formula; space group; functional; remark; result
triclinic C₁₅H₁₁ClO₂ (001) surface; P1̄, #2; ML-r2SCAN+rVV10; -; surface formation energy 0.10 J/m2
amorphous Y55Hf27Si18 oxynitride with 50% N; -; ML-r2SCAN+rVV10; a learned potential made the glass; formation energy relative to the pure elements -2.64 eV/atom